# Estimates from a network trained on simulations for possibly hypothetical materials

With ML-r2SCAN+U and HSE06, we obtain for C9H6OS (space group Cmc21, No. 36) an electronic permittivity of 3.19.

With ML-hybrid DFT (HSE06), we obtain for Mg3CoScO6 (space group P63cm, No. 185) an electronic permittivity of 3.79.